{"compound": "PO", "space_group": "Pmmn", "method": "ML-r²SCAN+U and HSE06", "high-frequency dielectric constant ε∞": 4.0}
{"compound": "triclinic GaO5ScSi", "space_group": "P-1", "method": "ML-HSE06", "high-frequency dielectric constant ε∞": 3.4}
{"compound": "tetragonal As2Ba3F4Mg2", "space_group": "I4/mmm", "method": "ML-r²SCAN and PBEsol+U", "high-frequency dielectric constant ε∞": 5.4}
{"compound": "rhombohedral F6GeRa", "space_group": "R-3", "method": "ML-r2SCAN", "r2SCAN-calculated ε_inf": 2.3}
{"compound": "triclinic AlMg3Mo5NaO20", "space_group": "P-1", "method": "ML-r2SCAN", "high-frequency dielectric constant ε∞": 3.2}
{"compound": "monoclinic BiLiSe3Sr", "space_group": "P2_1/m", "method": "ML-r²SCAN and r²SCAN+rVV10", "high-frequency dielectric constant ε∞": 7.5}
{"compound": "CuAlCl4", "space_group": "Pnc2", "method": "ML-r²SCAN and r²SCAN+rVV10", "high-frequency dielectric constant ε∞": 3.0}
{"compound": "monoclinic GaTe", "space_group": "C2/m", "method": "ML-r²SCAN and r²SCAN+rVV10", "high-frequency dielectric constant ε∞": 9}
{"compound": "monoclinic Cd4GeN4", "space_group": "C2/c", "method": "ML-r2SCAN", "r2SCAN-calculated ε_inf": 9}
{"compound": "monoclinic AlBO6SiSr", "space_group": "P2_1/c", "method": "ML-r2SCAN", "r2SCAN-calculated ε_inf": 2.8}
{"compound": "monoclinic KO3Sb", "space_group": "Cc", "method": "ML-r2SCAN", "high-frequency dielectric constant ε∞": 3.2}
{"compound": "Sr6N2Se3", "space_group": "I4/mmm", "method": "ML-HSE06", "high-frequency dielectric constant ε∞": 4.9}